Neural-network predictions for real and hypothetical materials (not first-principles results)

When trigonal B$_2$Ir$_3$Se$_3$SF$_7$ (P3m1, #156) is calculated with ML-r2SCAN+rVV10 and r2SCAN, the frequency of the most intense IR-active phonon is 1126 1/cm.
We ran ML-PBEsol+U on monoclinic RhRuF$_6$ (Pm, #6) and found that its frequency of the most intense IR-active phonon is 527 1/cm.